Values estimated by a neural network for known or invented materials (not first-principles results).

[ML-r2SCAN+rVV10 and r2SCAN] Tl₂ThSe₃ (Pccn, #56): hole polaron binding energy = 29 meV